Formula & Functional & Energy of cohesion [eV/atom] \\
\hline
pyrite-type rhodium ditelluride & ML-r²SCAN & 3.75 \\